Estimated by a model fitted to DFT

AlN, Hᵢ-W_{Al} complex by ML-predicted HSE06 => pairing energy (EF at midgap, energy cost of separating the pair) 1 eV
alpha-quartz SiO₂, Fᵢ-P_{O} complex by ML-predicted HSE06 => pairing energy ((P_{O}-Fᵢ)[4+] from P_{O}[3+] + Fᵢ[+], energy cost of separating the pair) 3.98 eV
HfZrO₄ in Pc, Hᵢ-Li_{Hf} complex, ordered alloy by ML-predicted HSE06 => pairing energy (Fermi level at the host's own trapped hole's level, energy cost of separating the pair) 0.63 eV
Si, Cl_{Si}-Au_{Si} complex by estimated HSE06 => pairing energy (neutral pair from neutral constituents, energy cost of separating the pair) 2.66 eV
zinc-blende SiGe in F-43m, B on Ge's site next to Sb on Ge's site, an ordered alloy by ML-predicted HSE06 => pairing energy ((B_{Ge}-Sb_{Ge})[0] from B_{Ge}[-] + Sb_{Ge}[+], energy cost of separating the pair) 0.32 eV
4H-SiC in P6₃mc, potassium in an interstitial position complexed with vanadium incorporated on the carbon sublattice by surrogate HSE06 => pairing energy ((vanadium_{C}-Kᵢ)[+] from vanadium_{C}[0] + Kᵢ[+], energy cost of separating the pair) 0.49 eV
bixbyite In₂O₃ in Ia3̄, Na_{In}-F_{O} complex by ML-predicted HSE06 => pairing energy (EF at midgap, energy cost of separating the pair) 1.35 eV
monoclinic HfO2 in P21/c, As on Hf's site next to Zr on Hf's site by ML-estimated HSE06 => pairing energy ((As_{Hf}-Zr_{Hf})[-] from As_{Hf}[-] + Zr_{Hf}[0], energy cost of separating the pair) 0.04 eV
α-Al₂O₃, Te_{O}-Hf_{Al} complex by ML-HSE06 => pairing energy ((Hf_{Al}-Te_{O})[+] from Hf_{Al}[+] + Te_{O}[0], energy cost of separating the pair) 0.41 eV
baddeleyite (ZrO₂), P_{Zr}-Cl_{O} complex by estimated HSE06 => pairing energy (neutral pair from neutral constituents, energy cost of separating the pair) 2.26 eV
CuAu-I ordered InGaAs2 in P-4m2, Zr on In's site next to a vacancy of As, an ordered alloy by surrogate HSE06 => pairing energy (neutral pair from neutral constituents, energy cost of separating the pair) 0.02 eV
Si2N2O in Cmc21, Y on Si's site next to a vacancy of O by ML-estimated HSE06 => pairing energy (neutral pair from neutral constituents, energy cost of separating the pair) 2.65 eV
zinc-blende GaAs in F-43m, Hf on Ga's site next to Te on As's site by surrogate HSE06 => pairing energy ((Hf_{Ga}-Te_{As})[2+] from Hf_{Ga}[+] + Te_{As}[+], energy cost of separating the pair) -0.36 eV
InGaZnO₄ in P2/m, V_{In}-Na_{In} complex, ordered alloy by ML-predicted HSE06 => pairing energy ((Na_{In}-V_{In})[0] from Na_{In}[0] + V_{In}[0], energy cost of separating the pair) 1.47 eV
β-Si₃N₄ in P6₃/m, Re_{Si}-C_{Si} complex by ML-HSE06 => pairing energy ((C_{Si}-Re_{Si})[-] from C_{Si}[0] + Re_{Si}[-], energy cost of separating the pair) 1.41 eV
rhombohedral LaAlO3 in R-3c, Hf on Al's site next to P on Al's site by estimated HSE06 => pairing energy ((Hf_{Al}-P_{Al})[+] from Hf_{Al}[+] + P_{Al}[0], energy cost of separating the pair) 0.3 eV